Compound; Space group; Theory; Reflectivity (450 nm) [%]
HfZr5Pd6; C2/m; ML-r2SCAN; 40.3
Sr3Zr3PdCuAu; P-6, no. 174; ML-r2SCAN; 47.8
Ti-In-Co compound Ti2InCo3; P4/mmm, no. 123; ML-r2SCAN; 54.7
Mn4AuC2Ga; P-6m2, no. 187; ML-r2SCAN; 48.9
Ca-Pt-Ga compound CaPt2Ga5; Immm, no. 71; ML-r2SCAN; 58.0
Mg6AuSb (magnesium gold antimonide); C2/m, no. 12; ML-r2SCAN; 68.3
Ni-Rh-Zn compound NiRhZn; Cm, no. 8; ML-r2SCAN; 59.7
Zr4InGeN2; P-6m2, no. 187; ML-r2SCAN; 54.0
Ca-Pd-Al compound CaPdAl4; Pmmm, no. 47; ML-r2SCAN; 62.5
Sr3SbS4; I4mm; ML-r²SCAN+rVV10; 11.9
CaBiSi3 (calcium bismuth silicide); Cmcm, no. 63; ML-r2SCAN; 51.5
Y-Pd-Zn compound YPd4Zn3; P-62c, no. 190; ML-r2SCAN; 51.2
LaIn3Zr2N6 (lanthanum indium zirconium nitride); C2/m, no. 12; ML-r2SCAN; 29.7
Y-Co-Ga compound YCo2Ga5; Immm, no. 71; ML-r2SCAN; 48.1
LaRu3Si7 (lanthanum ruthenium silicide); R-3c, no. 167; ML-r2SCAN; 46.7
Y-Nb-Pb compound YNbPb; P4/nmm, no. 129; ML-r2SCAN; 48.9